Estimates, from a fitted model

# ML-estimated enthalpy of formation ΔH_f [eV/atom]; ML-estimated volume per atom [Å³ per atom]
PaNiCl$_{7}$ | -1.64 26.0
UTeS6 | -0.70 25.1
Rb$_{2}$NaPuCl$_{6}$ | -2.34 31.0
TlNpGe | -0.34 24.0
U$_{2}$TiH$_{4}$O$_{10}$ | -2.47 12.40
U2O3 | -3.39 14.75